We used a machine-learned model to estimate what the named method would give for every value below; these are not calculations or measurements. Some random noise has been added.

When a complex of Mn occupying one Sn site and a single W interstitial at nearest-neighbour separation in rutile SnO2 is treated with estimated HSE06, the association energy (energy released on pairing, with all species neutral) is about 4.72 eV.
We consider substitutional Al at an interface site in the Ti3Pt5 (relaxed from COD 1522192)/Si(111) stack (remark: an idealized interface), for which the estimated r2SCAN bulk-to-interface segregation energy is -1.3 eV.
The table lists the estimated r2SCAN segregation energy (negative when the best interface site is more stable than a site inside the semiconductor) for the VGe2 (CrSi2 type)/Si(110) heterointerface hosting a single Ni interstitial (remark: an idealized interface) as -1.7 eV.
Using estimated r2SCAN, we find that the segregation energy for the Al-on-Si substitution at the boundary between Si(001) and a film of ErAs (remark: an idealized interface) is -1.4 eV.
The estimated r2SCAN dopant segregation energy (positive if the dopant prefers the semiconductor interior to every interface site) for the Ta interstitial located at the Si(001)/amorphous Ga0.7La0.3O1.5 boundary (remark: an idealized interface; a learned potential made the glass) is about 0.17 eV.
Next is a pair of adjacent defects in SiGe comprising Mn on the Si sublattice and a single Ta atom replacing Si, where estimated HSE06 puts the defect-pair binding energy (all species neutral, positive for attraction) at 1.2 eV.
With the estimated HSE06 functional, the pair dissociation energy (energy needed to split the neutral pair into isolated neutral defects) for the Ba-on-Sn substitution adjacent to the Br-on-O substitution in SnO2 (P42/mnm) works out to 3.3 eV.
The estimated HSE06 functional places the association energy (energy released on pairing, with all species neutral) for the Au_Ti substitutional defect and Bi occupying one O site on neighbouring sites in rutile TiO2 at 3.52 eV.
The estimated r2SCAN value of the relaxed separation work (lower of the values for leaving the impurity on the film or on the substrate) for Ag(111) on Ta-ended tungsten carbide-type TaN(10-12) with 0.46 ML of Mg where the two meet (remark: not checked against measurements) is about 2.0 J/m².
[estimated HSE06] The attachment energy (one extra neutral interstitial joining a neutral cluster, positive if bound) for a cluster of three Sb substituted next to a vacancy in Ge after capturing the Zr interstitial is about 1.78 eV.
What does estimated r2SCAN give for the interface segregation energy (lowest-energy interface site minus semiconductor bulk site) of one Zn atom in an interstitial position placed at the amorphous Zr0.9Y0.1O1.95-on-Si(001) interface (remark: an idealized interface; a learned potential made the glass)? -0.6 eV.
Here the neutral-state binding energy for the nearest-neighbour pair of an interstitial Ru atom and the C-on-Si substitution in Si is given by estimated HSE06 as 0.6 eV.
